Values estimated by a neural network

ZnGeF4 in P-1, #2, Zn monovacancy
functional: ML-r2SCAN with HSE06 band edges
remark: further charges may be stable
transition level above valence band (+1/0): 0.80 eV

Tm7Cu16Sc8GaTe32 in Cm
functional: ML-HSEsol
formation energy: -0.95 eV per atom

Ag(111) on LiTaO3(11−20) (lithium niobate structure)
functional: ML-r2SCAN+rVV10
remark: this method failed a lab check
work of separation: 0.69 J/m²

amorphous Ge53Sn10Se37
functional: ML-r2SCAN with HSE06's shift
remark: a learned potential made the glass; this method failed a lab check
estimated Tauc gap: 0.51 eV